Learned estimates of DFT results (not calculations).

According to ML-r2SCAN+U and HSE06, nickel tantalum oxide (Ni4Ta2O9) (space group Pbcn, No. 60) has a low-frequency dielectric constant of 13.6.

According to ML-r2SCAN meta-GGA, the (100) surface of AcSi (space group Cmcm) has a surface energy γ of 0.85 J/m².